Estimated by a model fitted to DFT

Crystal, Method, Remark, Work of separation W_sep [J m-2]
R-3m Bi3Se4(0001) on P-3m1 Ho2O2Se(01-11), ML-estimated r²SCAN+rVV10, this method failed a lab check: work of separation, 0.32
HfRu(100) grown on Mg(101̄1), ML-estimated r²SCAN+rVV10, -, 3.56
Cu₃Au(110) grown on MgF₂(110), ML-estimated r²SCAN+rVV10, this method failed a lab check: work of separation, 0.58
Fe₂O₃(0001) grown on Bi₂Te₂S(0001), ML-estimated r²SCAN+rVV10, -, 0.48
Ca₅P₃O₁₂F(0001) grown on CsN₃(110), ML-estimated r²SCAN+rVV10, -, 0.44
Cmcm Zr3AlN(001) on R-3m RbTmO2(0001), ML-estimated r²SCAN+rVV10, this method failed a lab check: work of separation, 0.4
Cu(111) grown on PdAs₂(110), ML-estimated r²SCAN+rVV10, -, 1.94
Ru(0001) grown on LuMg(110), ML-estimated r²SCAN+rVV10, -, 3.86